Machine-learning estimates, not calculations

Compound  Symmetry  Case  Method  Remark  Result
4H-SiC  P63mc  P on Si's site next to a vacancy of Si  ML-HSE06  shallow levels aren't counted  E(-/2-) - E_VBM 2.32 eV
wurtzite GaN  -  defect pair of lithium at an interstitial site and a copper atom occupying a gallium lattice site  ML-estimated HSE06  shallow levels aren't counted  E(0/-) - E_VBM 1.06 eV
diamond cubic Si  -  defect pair of iron at an interstitial site and copper at an interstitial site  ML-predicted HSE06  shallow levels aren't counted  E(2+/+) - E_VBM 0.29 eV
beta-Ga₂O₃  C2/m  defect pair of a niobium atom occupying a gallium lattice site and a hafnium atom occupying a gallium lattice site  ML-HSE06  shallow levels aren't counted  E(2+/+) - E_VBM 3.17 eV
rutile (TiO₂)  -  defect pair of a zirconium atom occupying a titanium lattice site and an aluminum atom occupying a titanium lattice site  ML-HSE06  shallow levels aren't counted  E(0/-) - E_VBM 0.37 eV
baddeleyite-type HfO₂  -  defect pair of sodium at an interstitial site and a boron atom occupying a hafnium lattice site  ML-predicted HSE06  shallow levels aren't counted  E(2+/+) - E_VBM 0.36 eV
baddeleyite (ZrO₂)  -  defect pair of copper at an interstitial site and a tungsten atom occupying a zirconium lattice site  estimated HSE06  shallow levels aren't counted  E(2-/3-) - E_VBM 5.12 eV
tetragonal TiSrO₃  -  defect pair of a beryllium atom occupying a strontium lattice site and a silver atom occupying a titanium lattice site  ML-HSE06  shallow levels aren't counted  E(-/3-) - E_VBM 1.38 eV
2H-MoS2  P63/mmc  Ga on S's site next to Y on Mo's site  estimated HSE06  shallow levels aren't counted  E(+/0) - E_VBM 0.11 eV
wurtzite AlN  -  defect pair of a zirconium atom occupying an aluminum lattice site and an iron atom occupying an aluminum lattice site  estimated HSE06  shallow levels aren't counted  E(+/0) - E_VBM 2.61 eV
MgO  Fm-3m  C on Mg's site next to Sr on Mg's site  ML-predicted HSE06  shallow levels aren't counted  E(0/-) - E_VBM 5.43 eV
cubic diamond (C)  -  defect pair of iron at an interstitial site and indium at a substitutional site  estimated HSE06  shallow levels aren't counted  E(0/-) - E_VBM 4.73 eV
bixbyite In₂O₃  -  defect pair of manganese at an interstitial site and a phosphorus atom occupying an oxygen lattice site  ML-HSE06  shallow levels aren't counted  E(5+/3+) - E_VBM 0.88 eV
α-Al₂O₃  R3̄c  defect pair of sodium at an interstitial site and a zirconium atom occupying an aluminum lattice site  estimated HSE06  shallow levels aren't counted  E(-/2-) - E_VBM 7.73 eV
cubic Cu₂O  Pn3̄m  defect pair of beryllium at an interstitial site and a carbon atom occupying an oxygen lattice site  surrogate HSE06  shallow levels aren't counted  E(+/0) - E_VBM 0.27 eV
zinc-blende ZnS  F-43m  C on S's site next to Cl on S's site  ML-predicted HSE06  shallow levels aren't counted  E(0/-) - E_VBM 1.25 eV